Neural-network predictions for real and hypothetical materials (not calculations)

Formula	Space group	System	Theory	Remark	Result
La4 N2 O3	Pnnm, #58	-	ML-r2SCAN	-	Debye temperature θD from the average phonon frequency 463 K
Ca2 Ge3 Pt1 Zn4	P-4m2, #115	-	ML-r2SCAN	-	imaginary part of the interband dielectric function at 5 eV 7.58
Co(0001) on a MoO2(100) (tugarinovite type) substrate	-	-	ML-r2SCAN+rVV10	-	interfacial separation 1.63 Å
As2 Ga2 Sr1	P63/mmc, #194	at 300 K	ML-r2SCAN+rVV10	-	median τph (heat carriers) 15.4 ps
Na1 Nd1 O2	R-3m, #166	-	ML-r2SCAN	-	electron mass m* in the basal (ab) plane 0.68 m0
Y2ScCBi	P4/mmm	-	ML-r2SCAN	-	unscreened Drude plasma frequency ħω_p 3.93 eV
RbAgZrS3	P21/m	-	ML-r2SCAN with spin–orbit coupling	-	spin-splitting parameter α of the valence band 0.0000 eV Å
CaMg5Ga6	Immm	-	ML-r2SCAN	probably metallic, and in good metals electrons carry most of the heat	lower limit of lattice thermal conductivity 0.739 W/(m·K)